Machine-learning estimates, not calculations

crystal, method, remark, work of separation (WoS) [J/m^2]
Cmcm BaCu4S3(010) on Fd-3m Ge(100), ML-r²SCAN+rVV10, -, 0.88
tetragonal Nb₄N₅(100) on top of hexagonal CaAgAs(101̄0), ML-r²SCAN+rVV10, this method failed a lab check: work of separation, 2.18
P21/c NdSe2(100) on Fm-3m LiBr(100), ML-r²SCAN+rVV10, -, 0.37
Pm-3m ZrRu(100) on P42/mnm MoO2(101), ML-r²SCAN+rVV10, -, 4.16